Approximate values from a learned model (not calculations):

According to ML-HSE06 hybrid DFT, Tb4Be2Ge3Se15 (space group P1) (remark: without LO-TO splitting) has a highest optical phonon frequency at Γ of 494 cm^-1.